Estimates, from a fitted model

Columns: ML-estimated band gap [eV]; ML-estimated atomic volume [Å³]; ML-estimated coefficient of linear thermal expansion [10⁻⁶/K]; ML-estimated formation enthalpy [eV/atom]; ML-estimated Debye temperature [kelvin]
Na$_3$SnTe$_3$: 1.48 32.6 27.2 -0.78 156
Nd$_{1.98}$La$_{0.02}$O$_3$: 4.77 15.90 11.7 -3.75 353
Ag$_2$SiSe$_{2.1}$S$_{0.9}$ (Cc): 2.01 23.0 9.8 -0.39 184
Li$_2$B$_3$SbO$_8$: 4.76 9.62 14.2 -2.38 566
AlTl2InS4: 2.50 25.1 10.8 -0.81 180
NaNb$_2$TeS$_{10}$: 1.63 22.8 19.8 -0.71 236
CrGe$_6$La$_9$O$_{15}$S$_{12}$: 2.64 18.50 8.2 -2.45 322
NaAl$_2$PSe$_2$: 2.76 23.5 14.8 -1.09 276
K$_2$BaAs$_4$O$_{12}$: 4.58 15.68 14.0 -1.92 329
AgDyTe$_2$: 1.17 29.1 13.5 -1.02 179
Sn$_{0.28}$Ge$_{0.72}$O$_2$: 4.20 10.17 5.3 -1.97 650
SBrO: 3.07 23.9 32.2 -0.58 160
K2Al3AgSb2Se3: 1.66 28.4 20.5 -0.81 202
NdGd(PO$_4$)$_2$: 7.43 12.28 8.2 -3.37 473
BaTeSe2: 1.27 30.3 17.1 -1.20 185
CaNd$_{1.5}$Sm$_{0.5}$O$_4$: 4.98 15.07 11.0 -3.60 401